ScHgCsCl₆ (P312, trigonal) was studied in ML-r2SCAN+rVV10, where its electron mass (along c) equals 2.57 m_e. CuNdO₃ (Pnma, orthorhombic) was studied in ML-DFT (r2SCAN), where its electron mass (along c) equals 1.24 m_e. Within ML-DFT (r2SCAN), Be₁₃Ca₂Ge₃N₁₄ (P1, triclinic) is found to have an electron mass (along c) of 0.70 m_e. Within ML-DFT (r2SCAN), RhInTeO6 (P312) is found to have an electron mass (along c) of 0.39 m_e. TeH₂₆C₁₄S₄ (P1̄, triclinic) was studied in ML-r2SCAN+rVV10, where its electron mass (along c) equals 2.62 m_e. Within ML-DFT (r2SCAN), TlNa₆F₁₂ (R3̄, rhombohedral) is found to have an electron mass (along c) of 8.2 m_e. Within ML-r2SCAN+rVV10, ThLi₆K₂Te₆ (P4̄2₁m, tetragonal) is found to have an electron mass (along c) of 2.12 m_e. CuMg2(PO4)2 (P-1) was studied in ML-DFT (r2SCAN), where its electron mass (along c) equals 14.7 m_e. Within ML-DFT (r2SCAN), Mo₂NdTlO₈ (P4/nnc, tetragonal) is found to have an electron mass (along c) of 1.96 m_e. Al₁₀SiGe₆As₁₀ (P6₃/mmc, hexagonal) was studied in ML-r2SCAN+rVV10, where its electron mass (along c) equals 0.56 m_e. Within ML-DFT (r2SCAN), BaSrO₄ (P3₁21, trigonal) is found to have an electron mass (along c) of 1.12 m_e. AlCs₂SbS₅ (Cmc2₁, orthorhombic) was studied in ML-DFT (r2SCAN), where its electron mass (along c) equals 1.51 m_e.